| Crystal | Symmetry | System | Method | WF [eV] |
|---|---|---|---|---|
| FeSn2Ge | P4_2/mnm, tetragonal | (001) slab | ML-DFT (r2SCAN) | 4.4 |